Estimated by a model fitted to DFT

compound  functional  remark  work of separation [J/m²]
Ir$_3$Si$_4$(100) with a Be(0001) overlayer  ML-r²SCAN+rVV10  -  2.8
C2/c Pd5B2(201) on Pm-3m TbZn(111)  ML-r²SCAN+rVV10  -  3.59
CaO(100) with a Nb$_3$Te$_4$(10-10) overlayer  ML-r²SCAN+rVV10  this method failed a lab check: work of separation  0.91
Mo(110) bonded to molybdenum disilicide-structured WSi$_2$(101)  ML-r²SCAN+rVV10  this method has passed no lab check, and failed one on pairs that react  4.36
AgCu$_2$PS$_4$(010) with a Ca$_4$P$_2$O(110) overlayer  ML-r²SCAN+rVV10  -  0.62
Cu$_3$Al(100) with a Ta$_2$Te$_3$(20-1) overlayer  ML-r²SCAN+rVV10  -  0.82
Fm-3m LaSb(100) on Fm-3m Rh2P(111)  ML-r²SCAN+rVV10  -  1.91
BaAg$_2$(121) with a DyH$_2$(111) overlayer  ML-r²SCAN+rVV10  -  1.17
I4/mmm Pr2O2Te(101) on Pnma Ca2Ge(001)  ML-r²SCAN+rVV10  -  0.91
LaTaO$_4$(001) with a rhombohedral LaAlO$_3$(10-14) overlayer  ML-r²SCAN+rVV10  -  1.79
Mo(110) bonded to MgB-terminated aluminium diboride-structured MgB$_2$(10−14)  ML-r²SCAN+rVV10  this method has passed no lab check, and failed one on pairs that react  3.29
Ni$_2$Si(101) with a Rh$_2$P(110) overlayer  ML-r²SCAN+rVV10  -  3.63
Im-3m W(100) on F-43m InSb(100)  ML-r²SCAN+rVV10  this method failed a lab check: work of separation  3.33
zinc-blende BN(110) with an AlGaN$_2$(100) [wurtzite (11-20)] overlayer  ML-r²SCAN+rVV10  -  1.35
Pnma SrHfO3(010) on Pnma SrZrO3(010)  ML-r²SCAN+rVV10  -  3
Pd(111) bonded to rock salt-structured NaCl(110)  ML-r²SCAN+rVV10  this method failed a lab check: a work of adhesion's change between two substrates  0.73